At the ML-r2SCAN+rVV10 with HSE06 band edges level, the cubic IrP3(100)/tetragonal BaS3(101) interface shows a valence-band offset (IrP3 minus BaS3) of 1.58 eV.
According to an ML model of the study of a defect (r2SCAN, against HSE06's band edges), a H interstitial defect (H_i) in ordered Ga0.75Al0.25P [I-42m] (remark: further charges may be stable) has a defect formation energy (DFE) with EF at the center of the band gap, under defect-favoring growth conditions of 2.21 eV.
At the ML-r²SCAN level, Cs9CaInO13 [P-31m] shows an E_f of -1.31 eV/atom.
According to ML-r2SCAN with HSE06 band edges, an YGa6/Si(111) Schottky junction, with In segregated at the interface (remark: this method failed a lab check) has an n-type SBH of 0.46 eV.